# ML estimates for real and hypothetical materials (not simulated directly)

With ML-HSE, we obtain for the (10-12) surface of K3B6H12Se4Cl in P63mc (from the bulk band edges) an ionization energy of 6.54 eV. With ML-r2SCAN+rVV10, we obtain for CsRb2VTe4 in Pnma a B_0 of 14.7 GPa. Calculations on rhombohedral Sr2PtZn(0001) surface in R3m, #160 with ML-RPBE yield a RPBE ΔE_ads(*N) of 0.08 eV. Calculations on ZnInGaO4 in R3m with ML-HSE yield an ε_s of 10.4. With ML-r²SCAN, we obtain for Os3Hf on amorphous HfSiO4 with 2 O/nm² between them (remark: a learned potential made the glass) a work per unit area to separate the interface without relaxation of 2.08 J/m^2. With ML-r²SCAN, we obtain for Y3Sn on amorphous HfO2 (remark: a learned potential made the glass; this method failed a lab check) a WF_eff of 3.26 eV. With ML-r²SCAN, we obtain for orthorhombic Sr2NiIn2Cd4 in Cmmm, #65 an estimated band-gap energy of 0.00 eV. Calculations on Ba3Au on amorphous ZrO2 with 4.5 O/nm² between them with ML-r²SCAN (remark: a learned potential made the glass; this method failed a lab check) yield a WF_eff of 3.52 eV.